Surrogate-model predictions for known or invented materials (not simulated directly).

ML-r2SCAN+rVV10 gives Rh(100)/monolayer InSe an unrelaxed work of separation W<sub>sep</sub> of 1.89 J/m2.

ML-r2SCAN+rVV10 gives Sb(01-12)/monolayer InSe an unrelaxed work of separation W<sub>sep</sub> of 0.30 J/m2.

ML-r2SCAN+rVV10 gives TiTe<sub>2</sub>/monolayer PtSe<sub>2</sub> an unrelaxed work of separation W<sub>sep</sub> of 0.28 J/m2.

ML-r2SCAN+rVV10 predicts that monolayer WS2 on Cu3Au(111) has an unrelaxed work of separation W<sub>sep</sub> of 0.71 J/m2.

ML-r2SCAN+rVV10 gives Os(10-10)/monolayer GaTe an unrelaxed work of separation W<sub>sep</sub> of 1.57 J/m2.

ML-r2SCAN+rVV10 predicts that monolayer BiOCl on Pb(110) has an unrelaxed work of separation W<sub>sep</sub> of 0.28 J/m2.

ML-r2SCAN+rVV10 gives ZrSiSe/monolayer BiOCl an unrelaxed work of separation W<sub>sep</sub> of 0.22 J/m2.

ML-r2SCAN+rVV10 gives Ir(111)/monolayer SnO an unrelaxed work of separation W<sub>sep</sub> of 2.23 J/m2.

ML-r2SCAN+rVV10 predicts that In(101)/monolayer SnS<sub>2</sub> has an unrelaxed work of separation W<sub>sep</sub> of 0.61 J/m2.

ML-r2SCAN+rVV10 predicts that monolayer α-In2Se3 (tetrahedral In down) on Ca2N has an unrelaxed work of separation W<sub>sep</sub> of 3.06 J/m2.

ML-r2SCAN+rVV10 predicts that VTe<sub>2</sub>/monolayer arsenene has an unrelaxed work of separation W<sub>sep</sub> of 0.26 J/m2.

ML-r2SCAN+rVV10 gives monolayer PdS2 on CoSi2(110) an unrelaxed work of separation W<sub>sep</sub> of 1.70 J/m2.

ML-r2SCAN+rVV10 predicts that Cr(100)/monolayer GaSe has an unrelaxed work of separation W<sub>sep</sub> of 4.18 J/m2.

ML-r2SCAN+rVV10 predicts that ZrC(100)/monolayer MoS<sub>2</sub> has an unrelaxed work of separation W<sub>sep</sub> of 0.58 J/m2.

ML-r2SCAN+rVV10 predicts that Sb(0001)/monolayer PbI<sub>2</sub> has an unrelaxed work of separation W<sub>sep</sub> of 0.19 J/m2.

ML-r2SCAN+rVV10 predicts that ZrSiSe/monolayer SnS has an unrelaxed work of separation W<sub>sep</sub> of 0.34 J/m2.

ML-r2SCAN+rVV10 gives IrO<sub>2</sub>(110)/monolayer SnSe an unrelaxed work of separation W<sub>sep</sub> of 2.49 J/m2.

ML-r2SCAN+rVV10 gives Ag(100)/monolayer HfS<sub>2</sub> an unrelaxed work of separation W<sub>sep</sub> of 0.78 J/m2.

ML-r2SCAN+rVV10 predicts that ZrN(100)/monolayer ZrSe<sub>2</sub> has an unrelaxed work of separation W<sub>sep</sub> of 1.64 J/m2.

ML-r2SCAN+rVV10 gives ZrSiS/monolayer WSe<sub>2</sub> an unrelaxed work of separation W<sub>sep</sub> of 0.31 J/m2.

ML-r2SCAN+rVV10 predicts that Hf(10-10)/monolayer MoSSe (Se side down) has an unrelaxed work of separation W<sub>sep</sub> of 2.22 J/m2.

ML-r2SCAN+rVV10 predicts that TaSe<sub>2</sub>/monolayer ZrNCl has an unrelaxed work of separation W<sub>sep</sub> of 0.23 J/m2.

ML-r2SCAN+rVV10 gives monolayer SnSe2 on Ag(100) an unrelaxed work of separation W<sub>sep</sub> of 1.10 J/m2.

ML-r2SCAN+rVV10 gives Ag(100)/monolayer Bi<sub>2</sub>Te<sub>3</sub> an unrelaxed work of separation W<sub>sep</sub> of 0.82 J/m2.

ML-r2SCAN+rVV10 predicts that Pb(111)/monolayer PbI<sub>2</sub> has an unrelaxed work of separation W<sub>sep</sub> of 0.25 J/m2.

ML-r2SCAN+rVV10 predicts that CuZn(110)/monolayer SnS<sub>2</sub> has an unrelaxed work of separation W<sub>sep</sub> of 4.73 J/m2.

ML-r2SCAN+rVV10 gives Ti<sub>2</sub>CCl<sub>2</sub>/monolayer α-In<sub>2</sub>Se<sub>3</sub> (tetrahedral In down) an unrelaxed work of separation W<sub>sep</sub> of 0.22 J/m2.

ML-r2SCAN+rVV10 gives TaSe<sub>2</sub>/monolayer arsenene an unrelaxed work of separation W<sub>sep</sub> of 0.29 J/m2.

ML-r2SCAN+rVV10 gives NiSi<sub>2</sub>(111)/monolayer PtS<sub>2</sub> an unrelaxed work of separation W<sub>sep</sub> of 0.73 J/m2.

ML-r2SCAN+rVV10 gives CoSi<sub>2</sub>(110)/monolayer GaSe an unrelaxed work of separation W<sub>sep</sub> of 0.42 J/m2.

ML-r2SCAN+rVV10 gives monolayer GaS on Mg(10-10) an unrelaxed work of separation W<sub>sep</sub> of 0.28 J/m2.

ML-r2SCAN+rVV10 gives monolayer phosphorene on Pd(100) an unrelaxed work of separation W<sub>sep</sub> of 3.11 J/m2.